ML-r2SCAN + SOC predicts that Cu2HfSe3 (C2/m, #12) has a r2SCAN E_g w/ SOC of 0.72 eV.